Surrogate-model predictions

Crystal & Symmetry & System & Method & Remark & E(-3/-2) - E$_{VBM}$ [eV] \\
\hline
HfZrO4 & Pc & Ag on Hf's site next to Ga on Zr's site, an ordered alloy & surrogate HSE06 hybrid DFT & shallow levels aren't counted & 1.85 \\